Rough figures, taken from calculations and perturbed at random

approximate HSE06 hybrid DFT predicts that zirconium hopping between interstitial positions in SiC (silicon carbide) (space group P6₃mc) (4H, q=0, unpaired electrons: 2) (remark: If the spin changes on the way, to 0 unpaired electrons, the barrier in r2SCAN could be as low as 1.45 eV; If the spin changes on the way, to 0 unpaired electrons, the barrier in HSE06 could be as low as 1.50 eV) has a migration barrier in the (0 0 1) plane of 1.62 eV. approximate r2SCAN meta-GGA predicts that V_Hf-mediated Si_Hf diffusion in HfO₂ (hafnia) (space group Pca2₁) (polar orthorhombic, q=-4) has a migration barrier Em in the [1 0 0] direction of 3.4 eV.